Surrogate-model predictions

wurtzite GaN [P63mc], single Fe atom replacing Ga paired with the O_i defect at nearest-neighbour distance; ML-HSE06 (remark: shallow levels aren't counted); ε(+1/0) above the valence band maximum: 0.62 eV
polar orthorhombic HfO2, -6 state of Cu_Hf–V_Hf pair; ML-r2SCAN; diffusion barrier: 2.29 eV
HfZrO4 [Pc], substitutional Sb on the Hf sublattice beside La in place of one Hf atom, an ordered alloy; estimated HSE06 (remark: shallow levels aren't counted); +2/+1 ionization level above the VBM: 0.47 eV
β-Ga2O3, Ti on the Ga sublattice with B occupying one Ga site as its nearest neighbour; ML-predicted HSE06; fixed-charge binding energy for B_Ga(0) + Ti_Ga(0) → B_Ga–Ti_Ga(0): 0.14 eV
α-Al2O3, O interstitial and an interstitial Cl atom on neighbouring sites; surrogate HSE06 (remark: shallow levels aren't counted); energy of the -2/-3 transition above the valence band top: 5.17 eV
wurtzite AlN [P63mc], complex of the S-on-N substitution and substitutional Fe on the Al site at nearest-neighbour separation; ML-predicted HSE06 (remark: shallow levels aren't counted); +1/0 ionization level above the VBM: 2.45 eV
BN, Ru_int, q = +1, zinc-blende; ML-predicted r2SCAN; rate-limiting migration barrier: 1.73 eV
bixbyite Y2O3, Si_Y-Sr_Y complex; ML-predicted HSE06; binding energy (positive if they attract) (between neutral defects): 4.99 eV
wurtzite BeO [P63mc], C_O-W_Be complex; surrogate HSE06 (remark: shallow levels aren't counted); thermodynamic charge transition level (0/-1) from the valence band: 6.42 eV
MoS2 [P63/mmc], 0 state of interstitial O atoms, bulk 2H; ML-r2SCAN; migration barrier: 1.36 eV
α-quartz SiO2, nearest-neighbour configuration of C at an interstitial site and the O_i defect; estimated HSE06 (remark: shallow levels aren't counted); position of the -1/-2 level above the VBM: 6.48 eV
diamond cubic Si [Fd-3m], La at a Si site next to a Li_i interstitial; ML-estimated HSE06 (remark: shallow levels aren't counted); E(+1/0) − E_VBM: 0.37 eV
In2O3 [Ia-3], Ga migration by the interstitial mechanism, bixbyite, charge +3; surrogate r2SCAN; migration enthalpy: 1.02 eV
β-Si3N4, mobile interstitial Nb in charge state +2; ML-r2SCAN; migration barrier: 1.24 eV
4H-SiC, 1NN complex of the N-on-C substitution with substitutional Te on the Si site; ML-estimated HSE06; binding energy associated with N_C(+1) + Te_Si(0) + e⁻ → N_C–Te_Si(0): 1.37 eV
zinc-blende InP, B on In's site next to Cd on In's site; ML-predicted HSE06; binding energy (positive if they attract) (B_In(0) + Cd_In(-1) → B_In–Cd_In(-1)): 0.04 eV
CaF2 [Fm-3m], sodium at a calcium site next to nickel substituting for calcium; estimated HSE06 (remark: shallow levels aren't counted); charge transition level (-2/-3) below the conduction band minimum: 1.38 eV
rock-salt MgO, 1NN complex of S occupying one O site with Ba on the Mg sublattice; surrogate HSE06 (remark: shallow levels aren't counted); E_C − ε(+2/0): 5.56 eV
zinc-blende ZnSe [F-43m], Cu atom occupying a Zn site paired with La replacing a Zn atom; ML-estimated HSE06 (remark: shallow levels aren't counted); thermodynamic +1/0 level above the valence band: 0.26 eV
rutile SnO2, extra, interstitial N atom beside substitutional Re on the Sn sublattice; ML-predicted HSE06 (remark: shallow levels aren't counted); ε(+2/+1) − E_V: 2.33 eV
zinc-blende ZnTe, In(i), q = +3; ML-predicted r2SCAN; hopping barrier for long-range diffusion: 1.21 eV
monoclinic ZrO2 [P21/c], Ca_Zr-W_Zr pair; ML-HSE06 (remark: shallow levels aren't counted); ε(0/-1) above the valence band maximum: 3.4 eV
wurtzite ZnO, complex of an Ag-for-Zn substitution and the vanadium interstitial; ML-estimated HSE06; binding energy (> 0 is attractive) for (Ag_Zn–vanadium_i)^0 from Ag_Zn^-1 + vanadium_i^+1: 1.16 eV
zircon-type ZrSiO4, B on Si's site next to a vacancy of O; ML-predicted HSE06 (remark: shallow levels aren't counted); thermodynamic charge transition level (0/-1) from the valence band: 4.85 eV
zinc-blende AlAs, first-neighbour pair formed by substitutional Si on the Al site and P on the Al sublattice; ML-predicted HSE06 (remark: shallow levels aren't counted); ε(+2/+1) − E_V: 0.79 eV
zinc-blende SiGe, single Pd atom replacing Ge immediately neighbouring the Fe_i defect, an ordered alloy; ML-predicted HSE06; pair binding energy for a Fermi level at the valence band's top: 0.45 eV
germanium, Sn_Ge-C_i complex; ML-estimated HSE06 (remark: shallow levels aren't counted); +1/0 thermodynamic level (from VBM): 0.17 eV
2H-WSe2 [P63/mmc], complex of Cl in place of one Se atom and Fe substituting for W; surrogate HSE06; binding energy (positive if they attract) (Cl_Se(+1) + Fe_W(0) → Cl_Se–Fe_W(+1)): 0.29 eV
GeO2 [P42/mnm], C in interstitial configuration with charge +4, rutile; surrogate r2SCAN; migration barrier: 1.23 eV
zinc-blende BAs, Ta on B moving with a neighbouring V_B carrying total charge 0; ML-predicted r2SCAN; long-range migration barrier: 3.79 eV
InGaZnO4, Te_int(+2), ordered crystalline; surrogate HSE06; migration barrier: 1.18 eV
ZnS, mobile interstitial Pd [+2], zinc-blende; ML-estimated HSE06; long-range migration barrier: 0.76 eV